| formula | space group | theory | result |
|---|---|---|---|
| Rb₃W₂Cl₉ (rubidium tungsten chloride) | P6₃/mmc, no. 194 | ML-HSE06 | high-frequency dielectric constant ε_∞ 3.06 |
| Sr₂Ca₂Mn₃TiO₁₂ | Pm, no. 6 | ML-HSE06 | high-frequency dielectric constant ε_∞ 6.45 |
| ordered Ba₃.₅Ca₀.₅PdO₆ | R32, no. 155 | ML-r²SCAN | high-frequency dielectric constant ε_∞ 4.81 |
| CaPbTi₂O₆ (calcium lead titanium oxide) | Pmn2₁, no. 31 | ML-r²SCANh | high-frequency dielectric constant ε_∞ 5.90 |
| InCr(SbF₄)F₂ | P1, no. 1 | ML-r²SCAN+U and HSE06 | high-frequency dielectric constant ε_∞ 2.98 |
| KBMo₂O₈ | C2/c, no. 15 | ML-r²SCAN | electronic part of the relative permittivity at the r²SCAN level 3.10 |
| PbTiGe₄O₁₂ | P3̄1m, no. 162 | ML-HSE06 | high-frequency dielectric constant ε_∞ 4.61 |
| SrAl2O4 | P4122 | ML-r²SCAN | electronic part of the relative permittivity at the r²SCAN level 2.93 |
| YSb (yttrium antimonide) | F4̄3m, no. 216 | ML-HSE06, on the structure from r²SCAN+rVV10 | optical dielectric constant ε_∞ calculated with HSE06 7.09 |
| ordered Sr₀.₅Ca₀.₅Mg₁.₅Cd₁.₅O₄ | I4/m, no. 87 | ML-HSE06 | high-frequency dielectric constant ε_∞ 3.90 |
| K₂MgGa₄N₄H₂₀ | I4₁/a, no. 88 | ML-HSE06 | high-frequency dielectric constant ε_∞ 2.64 |
| Sr₂V₂O₇ (strontium vanadium oxide) | C2/m, no. 12 | ML-r²SCAN | high-frequency dielectric constant ε_∞ 3.28 |
| Y₂BeO₄ (yttrium beryllium oxide) | Cmc2₁, no. 36 | ML-B3LYP | high-frequency dielectric constant ε_∞ 3.59 |
| CdSeO₃ | Pnma, no. 62 | ML-r²SCAN | high-frequency dielectric constant ε_∞ 3.89 |
| Mg₂CaCdS₄ (magnesium calcium cadmium sulfide) | I4̄2m, no. 121 | ML-r²SCAN | high-frequency dielectric constant ε_∞ 4.10 |
| SrHI₂ | C2/m, no. 12 | ML-r²SCAN and r²SCAN+rVV10 | high-frequency dielectric constant ε_∞ 3.26 |
| Ag₂CdSiTeS₃ | Cm, no. 8 | ML-r²SCAN and r²SCAN+rVV10 | high-frequency dielectric constant ε_∞ 6.74 |
| Ca₃Ge₄ (calcium germanide) | P6₃/m, no. 176 | ML-r²SCAN | electronic part of the relative permittivity at the r²SCAN level 18.0 |
| Bi₂FeS(SeS₃)₂Cl₃ | P2₁/m, no. 11 | ML-HSE06 | high-frequency dielectric constant ε_∞ 6.54 |
| TlGdS2 | R-3m | ML-r²SCAN+rVV10 and HSE06 | high-frequency dielectric constant ε_∞ 6.60 |
| AgGaCr4S8 | F-43m | ML-HSE06 | high-frequency dielectric constant ε_∞ 7.97 |
| LaGeF7 | P21/c | ML-r²SCAN | electronic part of the relative permittivity at the r²SCAN level 2.20 |
| HfTi2O6 | Cccm | ML-r²SCAN | electronic part of the relative permittivity at the r²SCAN level 5.22 |
| BeSbP | Cc, no. 9 | ML-r²SCAN and r²SCAN+rVV10 | high-frequency dielectric constant ε_∞ 11.9 |